Cd3HgPd2O8 in Pbam, neutral O vacancy, O-rich by ML-DFT (r2SCAN) -> formation energy 1.63 eV
Er₂Pt/4H-SiC(000-1) contact by ML-r2SCAN with HSE06 band edges (remark: this method failed a lab check; 4f levels left out) -> electron barrier 1.73 eV
Pr₃Ni₂Ga₃ in Cmcm, #63 by ML-DFT (r2SCAN) -> formation energy -0.56 eV/atom
Zn2Pd2W3MoS16 in P-1, at 300 K by ML-r2SCAN+rVV10 -> isotopically pure lattice thermal conductivity 4.8 W/(m K)